BaLa2Se4 (space group No. 122) by ML-r²SCAN+rVV10 -> conduction-band effective mass 0.73 mₑ
NaBa4Sc2B8O18Cl3 (space group No. 102) by ML-r2SCAN -> valence-band hole effective mass 2.37 mₑ